Neural-network predictions (not simulated directly)

| Compound | Space group | System | Theory | Remark | Result |
|---|---|---|---|---|---|
| MgZn4Se5 | Cmc21 | - | ML-DD-r2SCANH with spin-orbit coupling | - | predicted band gap 3.11 eV |
| AgP2 | P21/c | temperature: 300 | ML-r2SCAN | - | mean lattice thermal conductivity with one isotope of each element at 300 K by the Boltzmann equation in r2SCAN 1.15 W/(m K) |
| UTiNi2H6 | Amm2, #38 | (011) face | ML-r2SCAN | - | surface energy 1.29 J/m2 |
| amorphous Bi50Ba36Nb14 oxide | - | - | ML-r2SCAN with HSE06's shift | a learned potential made the glass; this method failed a lab check | predicted Tauc gap 3.42 eV |
| La4Ni14P9 | Cm | - | ML-r2SCAN | - | bulk modulus 147 GPa |
| film of hexagonal BaAgP (0001) on orthorhombic Ca3SiO (100) | - | - | ML-r2SCAN+rVV10 | this method failed a lab check | work of separation 1.37 J/m² |
| amorphous Ti0.54W0.28Te0.18Ox | - | - | ML-r2SCAN | a learned potential made the glass | static dielectric constant 21.3 |
| amorphous S0.72Si0.28 | - | - | an ML model of a learned potential | - | density 1.79 g/cm³ |
| Fr2ZrBr6 | P1, #1 | native Br interstitial | ML-r2SCAN+rVV10 with HSE06 band edges | further charges may be stable | transition level above valence band (+1/0) 1.46 eV |
| Ag (111) on a X1 oxyorthosilicate-structured La2SiO5 (100) substrate | - | - | ML-r2SCAN+rVV10 | this method failed a lab check | work of separation 0.73 J/m² |
| Ba4Sr2Zn2CdP6 | P-1, #2 | 300 K | ML-r2SCAN+rVV10 | - | isotopically pure lattice thermal conductivity 1.67 W/(m K) |
| Si2H6Se | P43212, #96 | - | ML-r2SCAN+rVV10 | - | mean electron mass 0.85 m_e |